Surrogate-model predictions

Q: What does ML-estimated r2SCAN+rVV10 give for Pt$_2$Si (101) with a Ru$_2$Si (001) overlayer?
A: The work of interfacial separation is 3.13 J/m².

Task: estimate the ML-estimated r2SCAN+rVV10 result for NbTe$_4$ (111) with a Ta$_2$AlC (0001) overlayer.
Answer: work of interfacial separation 3.03 J/m²

Task: estimate the ML-estimated r2SCAN+rVV10 result for K$_2$S (110) with a Cr$_3$Si (110) overlayer (remark: this method failed a lab check: work of separation).
Answer: work of interfacial separation 1.24 J/m²

Task: estimate the ML-estimated r2SCAN+rVV10 result for 4H SiC (10$\bar{1}$0) with a Ta$_5$B$_6$ (010) overlayer (remark: this method failed a lab check: work of separation).
Answer: work of interfacial separation 3.68 J/m²

Task: estimate the ML-estimated r2SCAN+rVV10 result for Mo$_3$Te$_4$ (01$\bar{1}$2) with a LaPb$_3$ (110) overlayer.
Answer: work of interfacial separation 1.2 J/m²

Q: What does ML-estimated r2SCAN+rVV10 give for BeTe (111)B with an Al (110) overlayer (remark: this method failed a lab check: work of separation)?
A: The work of interfacial separation is 0.95 J/m².

Q: What does ML-estimated r2SCAN+rVV10 give for P42/mnm CrO2(110) on I4/mmm VNi3(101)?
A: The work of interfacial separation is 3.98 J/m².

Task: estimate the ML-estimated r2SCAN+rVV10 result for SrAg$_5$ (10$\bar{1}$0) with a Ti$_2$InN (0001) overlayer.
Answer: work of interfacial separation 2.85 J/m²

Q: What does ML-estimated r2SCAN+rVV10 give for Ag (100) with a tetragonal YSi$_2$ (001) overlayer?
A: The work of interfacial separation is 2.52 J/m².

Task: estimate the ML-estimated r2SCAN+rVV10 result for Fm-3m ThGe(100) on Fd-3m Fe3O4(100).
Answer: work of interfacial separation 2.2 J/m²

Q: What does ML-estimated r2SCAN+rVV10 give for Ta$_2$N (0001) with an Y$_2$C (0001) overlayer?
A: The work of interfacial separation is 3.54 J/m².

Q: What does ML-estimated r2SCAN+rVV10 give for Pd (111) with a Ni$_3$P (100) overlayer?
A: The work of interfacial separation is 3.49 J/m².

Task: estimate the ML-estimated r2SCAN+rVV10 result for Zr$_2$Se (010) with a V$_3$Ge (100) overlayer.
Answer: work of interfacial separation 3.03 J/m²

Task: estimate the ML-estimated r2SCAN+rVV10 result for Mo$_3$Ge (110) with an YZn (100) overlayer.
Answer: work of interfacial separation 4.11 J/m²

Task: estimate the ML-estimated r2SCAN+rVV10 result for Ag (001) in contact with HfGeO$_4$ (112) (scheelite structure) (remark: this method failed a lab check: a work of adhesion's change between two substrates).
Answer: work of separation (WoS) 1.19 J/m²

Task: estimate the ML-estimated r2SCAN+rVV10 result for Pb(001) on W-ended W2B(001) (CuAl2 structure) (remark: this method has passed no lab check, and failed one on pairs that react).
Answer: work of separation (WoS) 2.22 J/m²